Values estimated by a neural network for real and hypothetical materials

Ba3Zn7In2 in R-3m, rhombohedral by ML-r2SCAN meta-GGA => Im ε_inter at ħω = 1.5 eV 26
Sr12Bi3Sb2P2 in Cmcm by ML-r²SCAN+rVV10 => Im ε_inter at ħω = 1.5 eV 3.0
TaMn4Pt in F-43m, cubic by ML-r2SCAN meta-GGA => Im ε_inter at ħω = 1.5 eV 40
La2Pd5Zn5 in Pmmm, orthorhombic by ML-r2SCAN meta-GGA => Im ε_inter at ħω = 1.5 eV 16
Pd4AlGeN in Cmcm, orthorhombic by ML-r2SCAN meta-GGA => Im ε_inter at ħω = 1.5 eV 23
Zn6Ag4SnPb in R-3, rhombohedral by ML-r2SCAN meta-GGA => Im ε_inter at ħω = 1.5 eV 38
Sr2Al7 in P-62m, hexagonal by ML-r2SCAN meta-GGA => Im ε_inter at ħω = 1.5 eV 31
CoPd6Ge in I4/mmm, tetragonal by ML-r2SCAN meta-GGA => Im ε_inter at ħω = 1.5 eV 31
W3Au4Al2 in Cm, monoclinic by ML-r2SCAN meta-GGA => Im ε_inter at ħω = 1.5 eV 28
Sc3GaB2Pt3N3 in Pm, monoclinic by ML-r2SCAN meta-GGA => Im ε_inter at ħω = 1.5 eV 10
HfPd3Pt4 in I4/mmm, tetragonal by ML-r2SCAN meta-GGA => Im ε_inter at ħω = 1.5 eV 38
Cu2Ag3In4 in C2/m, monoclinic by ML-r2SCAN meta-GGA => Im ε_inter at ħω = 1.5 eV 28
Hf2PdAu in P4/mmm, tetragonal by ML-r2SCAN meta-GGA => Im ε_inter at ħω = 1.5 eV 14
Sr2Pt4InSb3 in P-4m2, tetragonal by ML-r2SCAN meta-GGA => Im ε_inter at ħω = 1.5 eV 16
Hf4Ir3In in P4/mmm, tetragonal by ML-r2SCAN meta-GGA => Im ε_inter at ħω = 1.5 eV 21
YMgRh in Pnma, orthorhombic by ML-r2SCAN meta-GGA => Im ε_inter at ħω = 1.5 eV 26
Ca2Ir3Sb2 in Pmma, orthorhombic by ML-r2SCAN meta-GGA => Im ε_inter at ħω = 1.5 eV 21
Mo3NiIr4 in I4/mmm by ML-r2SCAN meta-GGA => Im ε_inter at ħω = 1.5 eV 53
BaNiAu2 in R-3m, rhombohedral by ML-r2SCAN meta-GGA => Im ε_inter at ħω = 1.5 eV 16
Ca3TiAl2 in C2/c, monoclinic by ML-r2SCAN meta-GGA => Im ε_inter at ħω = 1.5 eV 22
Rh2Ag3Zn4 in C2/m, monoclinic by ML-r2SCAN meta-GGA => Im ε_inter at ħω = 1.5 eV 19
HfMgPdPt in F-43m, cubic by ML-r2SCAN meta-GGA => Im ε_inter at ħω = 1.5 eV 6
ZrPt6Si4 in P-6m2 by ML-r2SCAN meta-GGA => Im ε_inter at ħω = 1.5 eV 20
Hf2Re3Mn in P6_3/mmc, hexagonal by ML-r2SCAN meta-GGA => Im ε_inter at ħω = 1.5 eV 39